Estimates for ideal, clean interfaces

crystal; theory; remark; work per unit area to separate the interface into two free surfaces [J m-2]
MgPd(100) [Pm-3m] grown on PtS2(0001) [P-3m1]; ML-estimated r2SCAN+rVV10; this method failed a lab check: work of separation; 1.53
ZrB12(100) [Fm-3m] grown on ZnSiN2(010) [Pna21]; ML-estimated r2SCAN+rVV10; this method failed a lab check: work of separation; 3.68
I4/mcm CoSn2(100) on Pnma Cr3C2(101); ML-estimated r2SCAN+rVV10; -; 2.53
I41md TaAs(001) on Fm-3m Rh(111); ML-estimated r2SCAN+rVV10; -; 6.11